Surrogate-model predictions

| compound | method | remark | interfacial work of separation [J/m²] |
|---|---|---|---|
| cubic HfN(100)/tetragonal Bi₂O₂Se(103) interface | ML-r²SCAN+rVV10 | this method failed a lab check: work of separation | 2.1 |